This document contains no calculations or measurements, only machine-learned estimates of what each named method would give. Some random noise has been added.

This section concerns C on Ge's site next to interstitial F in zinc-blende SiGe (F-43m, an ordered alloy), whose binding energy (positive if they attract) (between neutral defects) in surrogate hybrid DFT (HSE06) is about 0.79 eV.
At the surrogate hybrid DFT (HSE06) level, the pair binding energy (neutral pair from neutral constituents, isolated defects minus complex) for a Bi_Ge-Ag_Ge pair in zinc blende SiGe (modeled as an ordered alloy) is about 1.00 eV.
The surrogate hybrid DFT (HSE06) number for the binding energy of the complex (neutral defects, positive means attraction) of a Cr_Ge-Te_Ge pair in α-germanium is about 1.39 eV.
Q: What is the surrogate hybrid DFT (HSE06) binding energy E$_{b}$ (neutral defects, > 0 is attractive) for an interstitial Fe atom paired with an interstitial Ti atom in Si-I? A: 1.3 eV.
Using surrogate hybrid DFT (HSE06), we find that the total neutral-cluster binding energy for the vacancy-centred PNV cluster in diamond-cubic Ge is 3.5 eV.
Surrogate hybrid DFT (HSE06) puts the pairing energy (neutral defects, isolated defects minus complex) for the Cuᵢ–Ruᵢ center in Ge at 0.7 eV.
